Neural-network predictions for known or invented materials:

When VAl5 (Cmmm) is calculated with ML-r²SCAN, the ρλ along the worst axis is 25 ×10⁻¹⁶ Ω m².
When Au8GeSb2 (C2/m) is calculated with ML-r²SCAN, the ε″ (interband, 1 eV) is 63.
When RuSi (100) on Mg$_{4}$Nb$_{2}$O$_{9}$ (0001) is calculated with ML-r2SCAN+rVV10, the interface dipole barrier is 1.9 eV.
When Sr$_{2}$Cu$_{3}$CaSn$_{4}$ (P$\bar{4}$3m) is calculated with ML-r²SCAN, the square root of the mean-square Fermi velocity is 5.8 ×10⁵ m/s.
When Li$_{13}$Si$_{4}$ (Pbam) is calculated with ML-r²SCAN, the energy width ΔE of the hyperbolic window is 0.20 eV.
When La$_{6}$Ni$_{2}$Sn$_{9}$Pt$_{4}$ (C2) is calculated with ML-r²SCAN, the L* (CIELAB colour) is 75.
When Pr2AlO3N (F222) is calculated with ML-r²SCAN, the lattice vibrational free energy at 100 K is 62 meV per atom.
We ran ML-r²SCAN on Y5Ag24 (I-43m) and found that its C12 is 72 GPa.